# A fitted model's guesses for materials that may not exist

crystal & space group & case & theory & remark & result \\
\hline
RhRuYGe$_{2}$ & I-4m2 & - & ML-r²SCAN & - & DOS at E$_{F}$ 0.347 per eV per atom \\
Ga$_{2}$GeO$_{5}$ & Pbcm & - & ML-r²SCAN & - & mean LO phonon frequency ω$_{LO}$ 66.6 meV \\
Mn$_{2}$DyCP & Cmcm & - & ML-r²SCAN & - & transverse acoustic velocity 3.35 km/s \\
C$_{4}$H$_{9}$N$_{9}$O$_{5}$ & C2/m & - & ML-r²SCAN + spin-orbit coupling & - & α (VB spin splitting) 0.0000 eV Å \\
FeCa$_{2}$As & Amm2 & - & ML-r²SCAN+rVV10 & - & ε$_{2}$^inter(1.5 eV) 10.7 \\
Sr2Cu3BiGe4 & P-4m2 & - & ML-r²SCAN & - & lowest plasmon energy ħω_pl 13.4 eV \\
Mn5B2As & I4/mcm & - & ML-r²SCAN & - & Im(ε) at 633 nm 20.4 \\
In$_{2}$Au$_{2}$CaLa & P-3m1 & - & ML-r²SCAN & - & minimum Drude plasma frequency over polarization directions 3.87 eV \\
Ge$_{2}$SeS$_{3}$ & Pmn2$_{1}$ & - & ML-r²SCAN+rVV10 & - & hole effective mass along c 4.1 m_e \\
Ga$_{2}$Cr$_{2}$N & P-3m1 & - & ML-r²SCAN & - & spin polarization ratio at the Fermi energy (absolute value) 0.6 % \\
KBF$_{4}$ & Pnma & - & ML-r²SCAN & - & absolute infrared intensity of the most intense band 673 km/mol \\
Ca$_{2}$SiSe$_{4}$ & Pnma & H at an interstitial site ($\mathrm{H_{i}}$), at the allowed chemical potentials that minimize its formation energy & ML-r²SCAN+rVV10 with HSE06 band edges & further charges may be stable & defect formation energy of the 0 charge state for E$_{F}$ at the valence band edge 2.33 eV \\
CrSrSi & P4/nmm & - & ML-r²SCAN & - & elastic stiffness C12 18 GPa \\
AlBe$_{2}$CuSe$_{4}$ & I-4 & - & ML-r²SCAN and r²SCAN+rVV10 & - & largest ω$_{LO}$ among the polar modes 528 1/cm \\
Pa-3 RuTe2(110) on P4/nmm BaHI(001) & - & - & ML-r²SCAN+rVV10 & - & interfacial dipole shift 0.26 eV \\
Fm-3m LaSb(100) on Pnnm FeSe2(010), fit 3 & - & - & ML-r²SCAN+rVV10 with HSE06 band edges & this method failed a lab check & E$_{F}$ − E$_{v}$ at the interface 0.70 eV \\